Surrogate-model predictions

Formula, Method, Remark, Work of separation (WoS) [J m⁻²]
F-43m NiMnSb(110) on R-3 Ba2BiSbO6(01-12), estimated r2SCAN+rVV10, this method failed a lab check: work of separation, 1.21
HoHg(100)/Ti3AlC2(0001) junction, estimated r2SCAN+rVV10, -, 3.3
CoAl(111)/Pt2Ge3(100) junction, estimated r2SCAN+rVV10, -, 4.23
δ-NbN(100)/RuAl(110) junction, estimated r2SCAN+rVV10, -, 3.42
Mo3Si(110)/Cu15Si4(110) junction, estimated r2SCAN+rVV10, -, 4.37
Pnma CaTiO3(100) on P-4m2 InGaSb2(100) [zincblende (110)], estimated r2SCAN+rVV10, -, 0.48
ThRh3(100)/NbRu(111) junction, estimated r2SCAN+rVV10, -, 5.66
Mg(10-10)/NaMgF3(001) junction, estimated r2SCAN+rVV10, this method failed a lab check: work of separation, 0.62
R3c Ag3AsSe3(11-20) on R-3m RbLaO2(10-14), estimated r2SCAN+rVV10, -, 0.72
HfH2(112)/Nb5B6(010) junction, estimated r2SCAN+rVV10, -, 4.1
P63/mcm Zr5Si3(0001) on Cmcm NiB(111), estimated r2SCAN+rVV10, -, 3.38
BaAg5(10-10)/SrBi2O4(100) junction, estimated r2SCAN+rVV10, this method failed a lab check: work of separation, 0.66
P63/mmc La(0001) on R3m MoS2(0001), estimated r2SCAN+rVV10, this method failed a lab check: work of separation, 1.32
ThRh3(110)/In(001) junction, estimated r2SCAN+rVV10, -, 3.5
ThP(100)/BaSnO3(100) junction, estimated r2SCAN+rVV10, this method failed a lab check: work of separation, 2.44
TiB(001)/GaO2H(100) junction, estimated r2SCAN+rVV10, this method failed a lab check: work of separation, 1.45